Machine-learning estimates for possibly hypothetical materials (not simulated directly)

(111)-oriented Pd5Cu2Ga surface (space group P4/mmm)
functional: ML-r²SCAN
workfunction: 4.71 eV

Cu2InAlS4 (space group I-42m), Cr dopant on a Cu site
functional: ML-HSE06
remark: further charges may be stable
donor level (+/0) above E_v: 0.97 eV

TaPd3/AlSb(001) Schottky contact
functional: ML-r²SCAN with HSE06 band edges
remark: this method failed a lab check
electron barrier height: 1.01 eV

melt-quenched amorphous lead lanthanum hafnium oxide (La/(Pb+La+Hf) = 0.39, Hf/(Pb+La+Hf) = 0.15)
functional: ML-r²SCAN
remark: a learned potential made the glass
static dielectric constant: 21.8